# A fitted model's guesses for materials that may not exist

formula  symmetry  theory  resistivity ρ at 300 K [μΩ·cm]
Al2B7BeHo2  Amm2, orthorhombic  ML-r2SCAN  11.6
ordered Hf0.25Ti0.75MgN2  P4/mmm, tetragonal  ML-r2SCAN  51
Cu2MgPt10Sc3  Cm, monoclinic  ML-r2SCAN  24.3
Ca2CuGa3P2  I4/mmm, tetragonal  ML-r2SCAN  40.6
Cu3Nb2Ru  P6_3/mmc, hexagonal  ML-r2SCAN  52
RhRuSbSc  F-43m, cubic  ML-PBEsol  39.2
ZrFeAs  Pnma  ML-r2SCAN  98
AuHf3N2P5Sc6  Pmmn, orthorhombic  ML-r2SCAN  52
Mn2S10Ta5  C222_1, orthorhombic  ML-r2SCAN  127
GaMo6Ti  Pm-3, cubic  ML-r2SCAN  20.7
V2Ni9Sn  P4/mmm  ML-r2SCAN  47
BiTe  Fm-3m  ML-r2SCAN  18.5
Be16Ga20NiRh3Au2  P4/nmm  ML-r2SCAN  21.0
Sc6Ni7B3Pt  P-43m  ML-PBEsol with spin–orbit coupling  80
HfFe3N4  Pm-3m  ML-r2SCAN  56
MoC (molybdenum monocarbide)  P-6m2, hexagonal  ML-PBEsol with spin–orbit coupling  9.1
AsNi2Sc  Fm-3m, cubic  ML-r2SCAN  65
ZrSc2Al4  P-6m2  ML-r2SCAN  30.2
CCa10Ge14Te  P2/m, monoclinic  ML-r2SCAN  94
AsMn3MoP2  Pmma, orthorhombic  ML-PBEsol  98
InMg3Y4  R-3m, rhombohedral  ML-r2SCAN  47
DyMgZn  P6_3mc, hexagonal  ML-r2SCAN  36.0
AuGa5  I4/mcm  ML-r2SCAN  24.5
Nb5B6  Cmmm  ML-r2SCAN  11.4
BaN3Ti2  P-3m1, trigonal  ML-r2SCAN  74
GdV  P2_1/c, monoclinic  ML-r2SCAN  131
C2Ge2O3Pd3  P4/nmm, tetragonal  ML-PBEsol with spin–orbit coupling  25.2
Ca4N3Na11  Pmma, orthorhombic  ML-r2SCAN  6.9
Ca2RhSi  R-3m, rhombohedral  ML-r2SCAN  22.1
MgSb7  Fm-3m, cubic  ML-r2SCAN  30.7
BeC2PdW2  R3m, rhombohedral  ML-r2SCAN  24.1
Be3SiW2  Pmm2, orthorhombic  ML-r2SCAN  18.0